A fitted model's guesses for materials that may not exist

According to ML-DFT-r2SCAN, BaZn2 (Imma) has a T_Debye of 138 K.

At the ML-DFT-r2SCAN level, Ca2La4Sc2AgSn7 (Pmmm) shows a T_Debye of 247 K.